Predictions of a model fitted to DFT for known or invented materials

| Compound | Space group | Case | Theory | Remark | Result |
|---|---|---|---|---|---|
| amorphous Si75Fe25 oxide | - | - | ML-r²SCAN+rVV10 | a learned potential made the glass | density 2.64 g/cm³ |
| Sc2CrAg | P4/nmm, no. 129 | - | ML-DFT (r2SCAN) | - | formation energy -0.05 eV per atom |
| ZnAu2O4 | P21/c, no. 14 | - | ML-B3LYP | - | static dielectric constant 10.0 |
| PbCr5Te8 | C2/m | - | ML-DFT (r2SCAN) | - | plasma frequency 1.63 eV |
| K8Sb2Se | Immm, no. 71 | interstitial antimony (Sb_i) | ML-r²SCAN+rVV10 with HSE06 band edges | further charges may be stable | transition level above valence band (+1/0) 0.43 eV |
| AgHg3Cl8 | P-1, no. 2 | - | ML-r²SCAN+rVV10 | - | shear modulus 7.2 GPa |
| non-crystalline Ge0.56Se0.25Te0.15Si0.04 | - | - | ML-r²SCAN+rVV10 | a learned potential made the glass | Young's modulus 39.5 GPa |
| KGa3Br8 | C2/m | - | ML-DFT (r2SCAN) | - | electronic permittivity by r2SCAN 3.19 |
| non-crystalline Mg0.41Al0.35Si0.24O1.42 | - | - | ML-DFT (r2SCAN) | a learned potential made the glass | predicted gap with tail states 4.04 eV |
| ZrNi2Pt | P4/mmm, no. 123 | neutral vacancy on the nickel sublattice (VNi), Ni-rich | ML-DFT (LDA) | - | formation energy 1.57 eV |
| a-Al2O3 with a Ca3Y overlayer | - | - | ML-DFT (r2SCAN) | a learned potential made the glass; this method failed a lab check | effective work function 3.28 eV |
| SbZnSI2 | P21/m, no. 11 | - | ML-DFT (r2SCAN) | - | shear modulus 6.6 GPa |